Machine-learning estimates, not calculations

formula  symmetry  system  functional  result
wurtzite GaN  P63mc  Fe on Ga's site next to interstitial Ga  ML-predicted DFT-HSE06  binding energy (positive if they attract) (Fe_Ga(-1) + Ga_i(+1) → Fe_Ga–Ga_i(0)) 1.95 eV
α-quartz GeO₂  P3₁21  defect pair of substitutional carbon on the germanium site and substitutional fluorine on the oxygen site  surrogate DFT-HSE06  binding energy (positive if they attract) (C_Ge(0) + F_O(0) → C_Ge–F_O(0)) 1.62 eV
monoclinic HfO₂  P2₁/c  defect pair of substitutional niobium on the hafnium site and interstitial manganese  ML-estimated DFT-HSE06  binding energy (positive if they attract) (Nb_Hf(+1) + Mn_i(+4) → Nb_Hf–Mn_i(+5)) -0.66 eV
4H-SiC  -  defect pair of substitutional germanium on the carbon site and antisite silicon on the carbon sublattice  ML-predicted DFT-HSE06  binding energy (positive if they attract) (Ge_C(0) + Si_C(0) → Ge_C–Si_C(0)) -0.14 eV
diamond cubic Si  -  defect pair of an antimony substitutional and interstitial chromium  estimated DFT-HSE06  binding energy (positive if they attract) (Sb_Si(+1) + Cr_i(+1) → Sb_Si–Cr_i(+2)) -0.36 eV
C  Fd-3m  Ge on C's site next to interstitial F  ML-predicted DFT-HSE06  binding energy (positive if they attract) (Ge_C(0) + F_i(-1) + h⁺ → Ge_C–F_i(0)) 0.41 eV
monoclinic ZrO₂  -  defect pair of substitutional barium on the zirconium site and substitutional magnesium on the zirconium site  ML-predicted DFT-HSE06  binding energy (positive if they attract) (Fermi level at mid-gap) -0.26 eV
2H-WSe₂  P6₃/mmc  defect pair of substitutional arsenic on the tungsten site and substitutional titanium on the tungsten site  surrogate DFT-HSE06  binding energy (positive if they attract) (between neutral defects) 0.42 eV